{"compound": "trigonal Br3Cl4Nb3Se", "space_group": "#156", "method": "ML-r2SCAN+rVV10", "electron effective mass m* [m_e]": 4}
{"compound": "orthorhombic AgNa3O2", "space_group": "#72", "system": "H in an interstitial position", "method": "ML-r2SCAN with HSE06 band edges", "remark": "further charges may be stable", "(+1/0) defect level above the top of the valence band [eV]": 1.5}
{"compound": "hexagonal indium sulphide (In2S3)", "space_group": "#169", "system": "S(i) diffusion, path: the easiest", "method": "ML-r2SCAN+rVV10 on a learned potential's paths", "E_mig [eV]": 0.6}
{"compound": "orthorhombic AsF2FrO2", "space_group": "#62", "system": "neutral vacant F site, under fluorine-rich conditions", "method": "ML-r2SCAN", "E_form [eV]": 3.9}
{"compound": "Re (0001) in contact with ZrSi (111) (FeB structure)", "method": "ML-r2SCAN+rVV10", "remark": "this method failed a lab check", "ideal work of separation [J/m2]": 4.0}
{"compound": "rhombohedral AsLiO6ReTi", "space_group": "#146", "method": "ML-HSE06", "ΔE_f [eV per atom]": -1.9}
{"compound": "Li2NaSb", "space_group": "F-43m", "method": "ML-r2SCAN", "remark": "without LO-TO splitting", "maximum zone-center phonon frequency (no LO-TO splitting) [cm⁻¹]": 321}
{"compound": "monoclinic In2Sn2Sr", "space_group": "#10", "method": "ML-r2SCAN", "unscreened plasma frequency [eV]": 3.8}